* glassy Ge28As34S38: ML-r2SCAN+rVV10 (remark: a learned potential made the glass) mass density (ρ) 3.8 g/cm³
* HfTi2N3 in C2/c, (110) surface: ML-PBEsol work function Φ 2.9 eV
* Ca3Al2V6O18 in Pmmn: ML-r2SCAN (remark: without LO-TO splitting) maximum zone-center phonon frequency (no LO-TO splitting) 993 cm-1
* glassy (Al2O3)0.429(ZrO2)0.329(TiO2)0.243: ML-r2SCAN with HSE06's shift (remark: a learned potential made the glass; this method failed a lab check) predicted Tauc optical gap 4.4 eV
* Pm-3m MgPd(111) on Cmc21 SrBi2Ta2O9(100): ML-r2SCAN+rVV10 (remark: this method failed a lab check) work of separation (WoS) 1.8 J m-2
* amorphous Al68La17Si15 oxide: ML-r2SCAN (remark: a learned potential made the glass) formation energy -3.2 eV per atom
* Cs6OTe2 in P-3m1: ML-r2SCAN+rVV10 m_h 4 m_e
* diamond (111)/TiP interface: ML-r2SCAN with HSE06 band edges (remark: this method failed a lab check) E_c − E_F at the interface 4.1 eV